Surrogate-model predictions

Calculations on hexagonal titanium(0001)/cubic yttrium nitride (100) with ML-r2SCAN+rVV10 (remark: this method failed a lab check: work of separation) yield a work of separation of 2.6 J/m².
With ML-r2SCAN+rVV10, we obtain for hcp thallium(10-11)/cubic aluminum antimonide (110) (remark: this method failed a lab check: work of separation) a work of separation of 0.65 J/m².
Calculations on Al(001) on TiAl-ended Ti3AlN(111) (antiperovskite structure) with ML-r2SCAN+rVV10 (remark: this method has passed no lab check, and failed one on pairs that react) yield a work of separation of 3.24 J/m².
Calculations on Pm-3m TmIn3(111) on I41/amd NbBO4(100) with ML-r2SCAN+rVV10 (remark: this method failed a lab check: work of separation) yield a work of separation of 1.66 J/m².
Calculations on orthorhombic Nb5B6(010)/tetragonal SrGa4(101) with ML-r2SCAN+rVV10 yield a work of separation of 3.35 J/m².
With ML-r2SCAN+rVV10, we obtain for P4/mmm FePt(001) on Fm-3m TaC(100) a work of separation of 3.48 J/m².
Calculations on orthorhombic ruthenium diboride (100)/tetragonal tin(110) with ML-r2SCAN+rVV10 yield a work of separation of 2.07 J/m².
With ML-r2SCAN+rVV10, we obtain for antifluorite potassium telluride (110)/rhombohedral sodium lutetium sulfide (10-14) a work of separation of 0.5 J/m².